Machine-learning estimates, not calculations

hexagonal Ti2AlC(0001)/hexagonal Ba4Ta2O9(10-10) by ML-estimated r2SCAN+rVV10 (remark: this method failed a lab check: work of separation) → work of separation (WoS) 0.93 J/m2
P63/mmc Ti(0001) on Fm-3m Cs2PbCl6(100) by ML-estimated r2SCAN+rVV10 (remark: this method failed a lab check: work of separation) → work of separation (WoS) 0.68 J/m2
tetragonal CoSn2(101)/cubic Cr(100) by ML-estimated r2SCAN+rVV10 → work of separation (WoS) 2.5 J/m2
cubic FeRh(100)/tetragonal Ta2Ni(110) by ML-estimated r2SCAN+rVV10 → work of separation (WoS) 4.76 J/m2
hexagonal PdTe(10-10)/tetragonal NbP(001) by ML-estimated r2SCAN+rVV10 → work of separation (WoS) 2.79 J/m2
hexagonal Hf(10-11)/hexagonal MoP(10-11) by ML-estimated r2SCAN+rVV10 → work of separation (WoS) 4.46 J/m2
TiN(001)/ScB2(10−11) (aluminium diboride structure) stack by ML-estimated r2SCAN+rVV10 (remark: this method has passed no lab check, and failed one on pairs that react) → interfacial cleavage energy 2.06 J/m2
hexagonal NiSb(10-11)/tetragonal AcOBr(001) by ML-estimated r2SCAN+rVV10 (remark: this method failed a lab check: work of separation) → work of separation (WoS) 0.41 J/m2